1. Cr2Cu3NiSb2O12 in No. 201: ML-r²SCAN+U shifted to the HSE06 gap Abbe number 15.7
2. MoAcScN4 in No. 11: ML-r²SCAN shifted to the HSE06 gap Abbe number 12.1
3. MgKNaF4 in No. 74: ML-r²SCAN shifted to the HSE06 gap Abbe number 110
4. SnMo2O8 in Pm-3n: ML-r²SCAN+rVV10 shifted to the HSE06 gap Abbe number 26.7
5. PtNiCl6 in No. 148: ML-r²SCAN+U shifted to the HSE06 gap Abbe number 11.0
6. Rh2SrO4 in No. 59: ML-r²SCAN shifted to the HSE06 gap Abbe number 14.5
7. KNa5F6 in No. 12: ML-r²SCAN shifted to the HSE06 gap Abbe number 102
8. NaZn3Li2As3O12 in No. 15: ML-r²SCAN shifted to the HSE06 gap Abbe number 46.6
9. Ta7GaO19 in No. 188: ML-r²SCAN shifted to the HSE06 gap Abbe number 27.0
10. C10H6F4O4 in P21/c: ML-r²SCAN+rVV10 shifted to the HSE06 gap Abbe number 23.6
11. Te10H9BrClNO2 in No. 4: ML-r²SCAN+rVV10 shifted to the HSE06 gap Abbe number 5.11
12. SrCaMnP2O8 in No. 2: ML-r²SCAN shifted to the HSE06 gap Abbe number 69